| Compound | Symmetry | Functional | Result |
|---|---|---|---|
| Cd2TaO3N | Immm | ML-r2SCAN | elastic stiffness C13 127 GPa |
| AgBa2O2F2 | I4/mmm | ML-r2SCAN | R(650 nm) 21 % |